# Approximate values from a learned model for possibly hypothetical materials

Q: What does ML-r2SCAN meta-GGA give for ZrTiRhAl (space group P4mm)?
A: The reflectivity (650 nm) is 58 %.

Q: What does ML-r2SCAN meta-GGA give for the (100) surface of RaRhF6 (space group P-1)?
A: The energy of occupied surface states above the valence band maximum is 0.21 eV.

Task: estimate the ML-r²SCAN+rVV10 result for CdSe(110) [F-43m] on GaN(10-10) [P63mc].
Answer: potential step due to the interface dipole 0.1 eV

Q: What does ML-r²SCAN+U and HSE06 give for monoclinic V2BaO6 (space group Cm)?
A: The square of the maximum thickness-mode electromechanical coupling factor is 9.0 %.